According to ML-r²SCAN with HSE06 band edges, substitutional N on the O site (NO) in Y6TeO12 [R-3] (remark: further charges may be stable) has a (+1/0) charge transition level above the VBM of 1.25 eV.

At the ML-r²SCAN level, MgIrPtAl [F-43m] shows a formation energy of -0.87 eV per atom.